According to ML-r2SCAN+rVV10, BaWNaSe3 (P2_1/m) has an effective hole mass of 1.87 m_0.

At the ML-r²SCAN level, MoPd4Ga (P4/mmm) shows a predicted bandgap energy of 0.00 eV.